Task: estimate the ML-r2SCAN+U result for Mo2P4O15 [P21].
Answer: T_Debye 451 K